NdZn(110)/InSe(0001) [P6₃/mmc]; ML-r2SCAN+rVV10 with HSE06 band edges (remark: this method failed a lab check; 4f levels left out); Schottky barrier to the conduction band: 0.56 eV
hexagonal AuC₃Nb₄ (space group P6₃/mmc, no. 194); ML-DFT-r2SCAN (remark: without LO-TO splitting); highest-frequency Γ mode without LO–TO splitting: 649 cm-1
Zn(0001)/molybdenum disilicide-structured MoSi₂(101) interface; ML-r2SCAN+rVV10 (remark: this method failed a lab check); work of separation (WoS): 1.85 J m⁻²
Sr2MgMoO6 (space group I4/m), Sm on Mo's site, in the growth that favours it most; ML-r2SCAN with HSE06 band edges (remark: further charges may be stable); formation energy with the Fermi level at midgap: 4.42 eV
a-Zr₀.₇Y₀.₃O₁.₈₅/GaN gate stack; ML-r2SCAN with hybrid band edges (remark: a learned potential made the glass; this method failed a lab check); electron injection barrier: 1.40 eV
trigonal Ca₃Mg₂Pd₄Sc₆(112̄0) (space group P3m1, no. 156); ML-DFT-PBEsol; surface energy σ: 0.99 J m⁻²
MnSb (space group P4/nmm), (211) surface; ML-r2SCAN+rVV10; work function: 4.51 eV
Zn/InGaAs₂(001) Schottky contact; ML-DFT-r2SCAN; energy per unit interface area: 0.53 J m⁻²
hexagonal NbTe₂ (space group P6₃mc, no. 186), Te and Nb on each other's sites, charge: 0; ML-DFT-r2SCAN; formation energy of a close antisite pair: 4.50 eV
Cs2PbTiO4 (space group R-3m); ML-DFT-r2SCAN (remark: without LO-TO splitting); highest-frequency Γ mode without LO–TO splitting: 824 cm-1
monoclinic Br₂CuF₈Na₂ (space group P2₁/c, no. 14); ML-DFT-r2SCAN; valence-band hole effective mass: 19.8 m_e
orthorhombic ordered BaAl₀.₅Ga₀.₅O₃ (space group Amm2, no. 38); ML-r2SCAN, quasi-harmonic to first order; r2SCAN-calculated average linear thermal expansivity at T = 300 K: 10.5 10⁻⁶/K
Ca4Al2Si2O11 (space group C2), Y on Ca's site; ML-DD-RSH-CAM (remark: further charges may be stable); (+/0) level relative to the valence band maximum: 7.39 eV
Fm-3m ScAs(100) on F-43m YPtSb(110); ML-r2SCAN+rVV10 with HSE06 band edges (remark: this method failed a lab check); Schottky barrier to the conduction band: 0.74 eV
Y4NpS7 (space group P1); ML-DFT-r2SCAN; modulus of rigidity (G): 39.4 GPa
Cs2BaPu2Cd5S10 (space group P2/m); ML-r2SCAN+rVV10; enthalpy of formation: -1.41 eV per atom
tetragonal N₅ScTi₄ (space group I4/m, no. 87); ML-DFT-PBEsol; electrical resistivity at 300 K: 16.1 μΩ cm
rhombohedral B₂Li₂Mg(101̄7) (space group R3̄m, no. 166); ML-r2SCAN+rVV10; work function: 3.09 eV
crystalline CuNb on amorphous SiO2; ML-DFT-r2SCAN (remark: a learned potential made the glass); work of separation with slabs frozen at the interface geometry: 1.81 J m⁻²
orthorhombic C₂GaSiSr₂ (space group Fmmm, no. 69); ML-DFT-r2SCAN; free-carrier plasma frequency: 3.19 eV
tetragonal GdLiSb₂ (space group P4/nmm, no. 129); ML-DFT-PBEsol; electrical resistivity at 300 K: 31.2 μΩ cm
cubic C₁₇Hf₁₂SiTh₃ (space group I4̄3m, no. 217); ML-DFT-PBEsol; enthalpy of formation: -0.68 eV per atom
monoclinic BSe₅Ta₄ (space group C2/m, no. 12); ML-DFT-HSE06; predicted band-gap energy: 0.00 eV
VIr₃/H-terminated diamond(110) Schottky contact; ML-DFT-r2SCAN; energy per unit interface area: 1.84 J m⁻²